Machine-learning estimates, not calculations

According to surrogate r2SCAN+rVV10, Pm-3m MgAg(110) on R-3m RbHoSe2(10-14) (remark: this method failed a lab check: work of separation) has an interface separation energy of 0.81 J/m^2.
According to surrogate r2SCAN+rVV10, a hexagonal Pt₂Si₃(0001)/rhombohedral Bi(0001) junction has an interface separation energy of 0.94 J/m^2.
According to surrogate r2SCAN+rVV10, Pd(001) on InTaO4(010) (wolframite structure) (remark: this method failed a lab check: a work of adhesion's change between two substrates) has a work of interfacial separation per unit area of 1.45 J/m^2.
At the surrogate r2SCAN+rVV10 level, a tetragonal Nb₅Te₄(100)/TiAl3-type NbGa₃(101) junction shows an interface separation energy of 1.08 J/m^2.
According to surrogate r2SCAN+rVV10, a hexagonal Re(101̄0)/cubic NiMnSb(100) junction has an interface separation energy of 3.88 J/m^2.
According to surrogate r2SCAN+rVV10, a cubic SrMg(111)/cubic Rb₂Te(111) junction (remark: this method failed a lab check: work of separation) has an interface separation energy of 0.53 J/m^2.
According to surrogate r2SCAN+rVV10, Fd-3m YPt2(110) on Fd-3m Ge(110) (remark: this method failed a lab check: work of separation) has an interface separation energy of 2.39 J/m^2.
According to surrogate r2SCAN+rVV10, I4/m Nb5Se4(110) on P21/c XeF3(10-1) (remark: this method failed a lab check: work of separation) has an interface separation energy of 2.99 J/m^2.
According to surrogate r2SCAN+rVV10, Cmcm BaZnOS(110) on I-42d AgGaTe2(101) has an interface separation energy of 1.1 J/m^2.
According to surrogate r2SCAN+rVV10, F-43m BeTe(110) on F-43m InP(100) has an interface separation energy of 1.03 J/m^2.
At the surrogate r2SCAN+rVV10 level, Fm-3m TiN(100) on P63/mmc V2GaC(0001) shows an interface separation energy of 3.12 J/m^2.
At the surrogate r2SCAN+rVV10 level, a hexagonal Cr₂AlC(0001)/hexagonal Nb₂AlC(0001) junction shows an interface separation energy of 5.7 J/m^2.
According to surrogate r2SCAN+rVV10, Pm-3m FeNi3(111) on Pnnm RuP2(010) (remark: this method failed a lab check: work of separation) has an interface separation energy of 3.61 J/m^2.
At the surrogate r2SCAN+rVV10 level, P63/mmc MnTe(10-10) on Cmcm AgCuS(001) shows an interface separation energy of 1.09 J/m^2.
At the surrogate r2SCAN+rVV10 level, an orthorhombic Na₂PtO₂(011)/monoclinic BaBiO₃(001) junction shows an interface separation energy of 1.1 J/m^2.
At the surrogate r2SCAN+rVV10 level, a rutile-type IrO₂(100)/orthorhombic BaSiN₂(010) junction (remark: this method failed a lab check: work of separation) shows an interface separation energy of 1.36 J/m^2.